Provenance: each value below was estimated by a machine-learned model emulating the named method, and none was calculated or measured. Some random noise has been added.

For Nb(110) deposited over 12.4 Mn atoms per square nanometre on Ta-ended tungsten carbide-type TaN(0001) (remark: not checked against measurements), we find the surrogate r2SCAN relaxed separation energy per unit area to be about 5.1 J/m².
The entry for a film of Cu(111) on TaSi2(0001) (C40 structure) with S impurities at 2.5e14 cm⁻² at the interface (remark: this method has passed no lab check, and failed one on pairs that react) records the surrogate r2SCAN+rVV10 relaxed work of separation as 2.13 J/m².
The surrogate r2SCAN data give the interfacial dopant segregation energy for the RhGe/Ge(001) interface with C on the Ge sublattice (remark: an idealized interface) as -0.24 eV.
Density functional theory with surrogate r2SCAN puts the relaxed separation work (lower of the values for leaving the impurity on the film or on the substrate) for the Cu(001)-on-TiC(110) (rock salt structure) interface carrying Mg at an areal density of 7.6 nm^-2 (remark: not checked against measurements) at about 2.19 J/m2.
Surrogate r2SCAN+rVV10 predicts the relaxed separation energy per unit area for the W(110)/tugarinovite-type WO2(111) stack with 1.0e15 atoms/cm² of S between the layers (remark: this method has passed no lab check, and failed one on pairs that react) to be 0.85 J/m2.
The surrogate r2SCAN prediction for the work of separation after relaxation of the Ba(110)/N-ended antiperovskite-type Ti3AlN(001) interface with 7.4 C atoms per square nanometre (remark: not checked against measurements) is about 1.59 J/m2.
For a complex of interstitial S and one P atom in place of a host Si atom at nearest-neighbour separation in Si, we find the surrogate HSE06 neutral-state binding energy to be 0.7 eV.
The surrogate r2SCAN number for the minimum segregation energy (interface minus semiconductor interior, at the most favourable site) of the Nb/Si(001) interface with S on a host lattice site (remark: an idealized interface) is -2.16 eV.
For an interstitial Na atom bound to a monovacancy with four Al substituted in its first shell in Ge, the capture energy (drop in energy on adding one neutral interstitial to the neutral cluster) at the surrogate HSE06 level of theory is 0.67 eV.
Estimated work of adhesion (energy per area to part the interface into relaxed surfaces, leaving the impurity where the energy is lower) for the Fe(110)/SrF2(111) (fluorite structure) interface with 0.27 ML of B (remark: this method failed a lab check: a work of adhesion's change between two substrates) (surrogate r2SCAN+rVV10): 0.54 J/m2.
Surrogate r2SCAN relaxed separation energy per unit area for the NiAl(110)-on-rock salt-type TiC(110) interface carrying 7.6 atoms of S per square nanometre (remark: not checked against measurements): about 0.63 J/m².
For reference, the surrogate r2SCAN minimum segregation energy (interface minus semiconductor interior, at the most favourable site) for amorphous ScTaO4 on Si(001) with an interstitial Ag atom at the interface (remark: an idealized interface; a learned potential made the glass) is -1.8 eV.
With surrogate r2SCAN, the segregation energy (best interface site versus semiconductor bulk, negative values favour pile-up) for amorphous Al2Si2O7 on Ge(001) with Ga on a host lattice site at the interface (remark: an idealized interface; a learned potential made the glass) is about -0.81 eV.
Based on surrogate HSE06, the binding energy (energy released when two neutral defects form a neutral pair) for substitutional vanadium on the Ga site adjacent to the Si-on-As substitution in zinc-blende GaAs is estimated at 0.9 eV.
The surrogate r2SCAN+rVV10 functional places the relaxed interfacial work of separation for Ta(110)/Sc2O3(110) (bixbyite structure) with C at 10.3 atoms per nm² between film and substrate (remark: this method failed a lab check: a work of adhesion's change between two substrates) at about 0.9 J/m2.
